Q: What does ML-r2SCAN give for CaZn(CN2)2 in Pbca?
A: The 13 component of the elastic stiffness tensor in Voigt notation is 54 GPa.